Rough figures, taken from calculations and perturbed at random.

The value we adopt for the approximate r2SCAN+rVV10 interfacial work of separation of TaRu(101)/Ti₂AlN(101̄0) is about 2.32 J/m².
This section concerns O solute in Ag at 850 K, whose grain boundary segregation free energy in approximate DFT (r2SCAN) is about -0.1 eV.
The conduction band discontinuity ΔE_c (positive if higher in Hg₀.₅Zn₀.₅Te) for the Hg₀.₀₆₂₅Mg₀.₉₃₇₅S₀.₁₈₇₅Te₀.₈₁₂₅–Zn₀.₅Hg₀.₅Te heterointerface on Hg₀.₅Zn₀.₅Te(001), according to approximate HSE06+SOC, is -0.95 eV.
Method: approximate hybrid DFT (HSE06); property: three-dimensional migration energy; structure: Al migration by the interstitial mechanism in SrTiO3 (I4/mcm, tetragonal, charge +3); value: 0.69 eV.
Using approximate r2SCAN+rVV10 with HSE06 band edges, we find that the Schottky barrier height for holes for a VRh₃(111)/PrBr₃(101̄0) Schottky contact (remark: this method failed a lab check: a barrier's change between two metals on one substrate; 4f levels left out) is about 3.3 eV.
The approximate DFT (r2SCAN) prediction for the lowest site segregation energy ΔE_seg of La solute in Al at 400 K is -2.2 eV.
With approximate r2SCAN+rVV10 with HSE06 band edges, the conduction band discontinuity ΔE_c (positive if higher in PtSSe) for a bilayer with PtSSe on top of SiH is -1.33 eV.
Density functional theory with approximate DFT (r2SCAN) puts the lowest site segregation energy ΔE_seg for Au in Rh at 600 K at -0.66 eV.
The approximate r2SCAN+rVV10 with HSE06 band edges result for the valence band discontinuity ΔE_v (positive if higher in ZrS₂) of WS2 on ZrS2 (remark: this method failed a lab check: barrier for holes) is about -1.33 eV.
Here the binding energy (neutral pair from neutral constituents, positive if bound) for Liᵢ–Al_Si in c-Si is given by approximate hybrid DFT (HSE06) as 1.7 eV.
The short answer is that the approximate HSE06+SOC n-SBH change for substitutional Al on Si site 1 (2 Ge and 2 Si neighbors) in layer 1 of the a-Ti₀.₅₀(Si,Ge)0.50/Si₀.₅Ge₀.₅ interface (sample 13) is 0.0 eV.
Next is Bi₂Ir₂O₇(110)/RbAu(110) (remark: this method failed a lab check: work of separation), where approximate r2SCAN+rVV10 puts the interfacial work of separation at about 0.81 J/m².
According to approximate DFT (r2SCAN), the trap level E_t − E_v (+/−) for Hᵢ–Ge_Si in beta-Si₃N₄ equals 2.53 eV.
We consider the In-on-Si defect in atomic layer 2 (site 4, next to 4 Si atoms) of the Si/amorphous Ti₀.₃₃Si₀.₆₇ junction, sample 3, for which the approximate r2SCAN (VASP, relaxed, force limit: 0.01, spin orbit: False) n-SBH change is about 0.22 eV.
In this work, the conduction band discontinuity ΔE_c (positive if higher in Ge₀.₉₆₈₇₅Sn₀.₀₃₁₂₅) for the Ga₀.₈₁₂₅In₀.₁₈₇₅As–Sn₀.₀₃₁₂₅Ge₀.₉₆₈₇₅ heterointerface on Ge(110) (remark: this method failed a lab check: barrier for electrons) at the approximate HSE06+SOC level is 0.1 eV.
Property: metastable trap depth E_c − E_t (6+/5+); system: Al on Si's site next to N on O's site in HfSiO4 (I41/amd) (remark: Al_Si–N_O(+6) has rearranged away from the named sites; Al_Si–N_O(+6) may not be converged); approximate hybrid DFT (HSE06) value: about 6.23 eV.
